ML-DFT (r2SCAN) predicts that ScGa/CdS(0001) has an interface energy of -1.68 J/m².
ML-DFT (r2SCAN) predicts that Ti3Ga/Si(111) has an interface energy of -0.03 J/m².
ML-DFT (r2SCAN) gives MoB on AlN(000-1) an interface energy of 2.97 J/m².
ML-DFT (r2SCAN) gives ScAs on CdS(000-1) an interface energy of -0.67 J/m².
ML-DFT (r2SCAN) predicts that V/F-terminated diamond(001) has an interface energy of -1.46 J/m².
ML-DFT (r2SCAN) predicts that RhGa/CdTe(110) has an interface energy of 0.95 J/m².
ML-DFT (r2SCAN) gives Pd3B/InAlP2(110) an interface energy of 0.21 J/m².
ML-DFT (r2SCAN) gives W5Si3/Ge(001) an interface energy of 1.50 J/m².
ML-DFT (r2SCAN) predicts that Rh2Si/3C-SiC(001) has an interface energy of 1.39 J/m².
ML-DFT (r2SCAN) gives V2C/GaAs(110) an interface energy of 1.56 J/m².
ML-DFT (r2SCAN) gives Zr on AlAs(110) an interface energy of -0.64 J/m².
ML-DFT (r2SCAN) gives PdSn4/InGaAs2(110) an interface energy of 0.54 J/m².
ML-DFT (r2SCAN) predicts that Ca2N/BAs(001) has an interface energy of -0.44 J/m².
ML-DFT (r2SCAN) predicts that TaIr/diamond(111) has an interface energy of 3.65 J/m².
ML-DFT (r2SCAN) predicts that ZrC/AlGaN2(0001) has an interface energy of 0.29 J/m².
ML-DFT (r2SCAN) predicts that LaGa2/Ga2AsP(001) has an interface energy of 0.15 J/m².
ML-DFT (r2SCAN) gives ScPt on CdS(000-1) an interface energy of -0.72 J/m².
ML-DFT (r2SCAN) predicts that TiSi/CdSe(000-1) has an interface energy of 0.23 J/m².
ML-DFT (r2SCAN) predicts that Co2Si/Si(001), with interfacial C has an interface energy of 0.98 J/m².
ML-DFT (r2SCAN) predicts that Ni2Si/GaN(10-10) has an interface energy of 1.81 J/m².
ML-DFT (r2SCAN) predicts that Hf3Rh5/Si(110) has an interface energy of 0.04 J/m².
ML-DFT (r2SCAN) gives ScAl3/diamond(111) an interface energy of 2.84 J/m².
ML-DFT (r2SCAN) predicts that AuSn on Si(111) has an interface energy of 0.60 J/m².
ML-DFT (r2SCAN) predicts that PdCu on CdS(10-10) has an interface energy of 0.75 J/m².
ML-DFT (r2SCAN) predicts that YSn3/BAs(001) has an interface energy of 0.03 J/m².
ML-DFT (r2SCAN) predicts that CrB/InGaP2(001) has an interface energy of 1.77 J/m².
ML-DFT (r2SCAN) gives CuZn on InAs(110) an interface energy of 0.91 J/m².
ML-DFT (r2SCAN) predicts that Au3In/AlGaN2(0001) has an interface energy of 1.03 J/m².
ML-DFT (r2SCAN) gives RhBi/ZnS(110) an interface energy of 0.83 J/m².
ML-DFT (r2SCAN) predicts that HfSi2 on GaN(000-1) has an interface energy of 0.18 J/m².
ML-DFT (r2SCAN) gives HfPt3/α-Ga2O3(0001) an interface energy of 0.84 J/m².
ML-DFT (r2SCAN) gives TiIr3 on GaAs(001) an interface energy of 0.85 J/m².